an ML model of a learned potential predicts that amorphous Si64Sr30V6 oxide has a density (d) of 3.0 g/cc.